compound	symmetry	functional	remark	result
Rb₂H₂As₂O₇	Fddd	ML-r2SCAN meta-GGA	-	average electron effective mass 0.54 mₑ
Cd₀.₉₃₇₅Mg₀.₀₆₂₅Se/Al₀.₁₈₇₅Ga₀.₈₁₂₅Sb heterostructure, strained to InP (001)	-	ML-HSE06 with spin–orbit coupling	this method failed a lab check	VBO (Cd₀.₉₃₇₅Mg₀.₀₆₂₅Se relative to Al₀.₁₈₇₅Ga₀.₈₁₂₅Sb) -1.58 eV
Ho₂HgPb₃	Cmmm	ML-r2SCAN meta-GGA	4f levels left out	estimated bandgap energy 0.00 eV
RbLuTe₂	P6₃/mmc	ML-r2SCAN meta-GGA	-	average lattice thermal conductivity κL at room temperature without isotope scattering (Boltzmann transport equation, r2SCAN) 2.26 W/m·K
CsBr(110) [Pm-3m] on a CdTe(110) [F-43m] substrate	-	ML-r2SCAN+rVV10	this method failed a lab check	work of interfacial separation 0.27 J m⁻²
PdSe₂ monolayer in contact with Ru(0001)	-	ML-r2SCAN+rVV10 with HSE06 band edges	this method failed a lab check	barrier height ΦBn 1.07 eV
MgCd₂ZnTe₄	I-4	ML-HSE06 hybrid DFT	-	high-frequency dielectric constant ε∞ 6.54
(100)-oriented LaIr₄P₄ surface	P4₂/n	ML-r2SCAN meta-GGA	-	work function φ 3.80 eV